Surrogate-model predictions for known or invented materials (not first-principles results).

| compound | symmetry | system | functional | remark | result |
|---|---|---|---|---|---|
| Sc₄TiAu₅ | P4/mmm | - | ML-r2SCAN meta-GGA | - | plasma energy 4.66 eV |
| KAsO(OH)₄ | P1̄ | - | ML-r2SCAN meta-GGA | without LO-TO splitting | highest-frequency Γ mode without LO–TO splitting 3589 cm⁻¹ |
| La₄CoPd | C2/c | - | ML-r2SCAN meta-GGA | - | predicted bandgap 0.00 eV |
| KScCdTe₃ | Cmcm | at 300 K | ML-r2SCAN+rVV10 | - | lattice thermal conductivity without isotope scattering 1.02 W/m-K |
| Al0.75Ga0.25As0.3125Sb0.6875/Al0.6875Ga0.3125As on InP(001) | - | - | ML-HSE06+SOC | this method failed a lab check | VBO (first layer relative to the second layer) 0.52 eV |
| AlGaSb (31.25% Al)/In₀.₈₇₅Al₀.₁₂₅As₀.₅Sb₀.₅ heterojunction, coherently strained to (001)-oriented InAs | - | - | ML-HSE06+SOC | this method failed a lab check | VBO (first layer relative to the second layer) 0.08 eV |
| Ti₈In₄Co₅ | R3̄m | - | ML-r2SCAN, quasi-harmonic to first order | - | r2SCAN-calculated average linear thermal expansivity at room temperature 10.3 ×10⁻⁶ K⁻¹ |
| MgHg₂Te₃ | Cc | H in an interstitial position | an ML model of the study of a defect (r2SCAN+rVV10, against HSE06's band edges) | further charges may be stable | mid-gap defect formation energy in the most favourable chemical-potential limit 1.47 eV |